Estimates from a network trained on simulations for real and hypothetical materials.

Within ML-r2SCAN+rVV10, In₂Se₅Sn (space group P1) (remark: without LO-TO splitting) is found to have a highest zone-center phonon of 255 cm⁻¹.

AuBa₄Ni₂ (space group I4̄2d) was studied in ML-DFT-r2SCAN, where its bulk modulus equals 22.3 GPa.

U2MnIn8 (space group P4/mmm) was studied in ML-DFT-r2SCAN, where its shear modulus equals 38.2 GPa.

Within ML-r2SCAN+rVV10, Cs2K2SnTe6C (space group P213) is found to have an electron effective mass of 1.27 electron masses.

The Ca–La antisite pair in CaLa₃O₁₃P₃ (space group P2₁/m) (charge: 0) was studied in ML-r2SCAN+U, where its energy to exchange two nearby atoms equals 0.88 eV.

Within ML-RPBE, HgP₃ (101̄1) (space group R3̄m) is found to have an adsorption energy of H by RPBE of 0.08 eV.

Within ML-r2SCAN+rVV10, a film of magnesium(0001) on TaN-ended ditantalum nitride (112̄1) (remark: this method failed a lab check) is found to have a work of separation of 2.29 J/m².

Within ML-r2SCAN+rVV10 with HSE06 band edges, O-site N (NO) in FOSb (space group Pnma) (remark: further charges may be stable) is found to have a transition level above valence band (0/-1) of 0.90 eV.

Within ML-r2SCAN+rVV10 with HSE06 band edges, a film of rhodium(001) on Sr-ended strontium stannate (010) is found to have an electron barrier of 0.63 eV.

amorphous Y₀.₅₃Hf₀.₃₅Nb₀.₁₂O₁.₇₉ was studied in ML-r2SCAN+rVV10 (remark: a learned potential made the glass), where its Young's modulus equals 123 GPa.

Within ML-DFT-r2SCAN, CsRb3Sc4Cd4F24 (space group P1) is found to have a predicted band gap of 5.63 eV.

amorphous Ga₀.₈Ta₀.₂O₁.₇ was studied in ML-DFT-r2SCAN (remark: a learned potential made the glass), where its formation energy equals -2.43 eV/atom.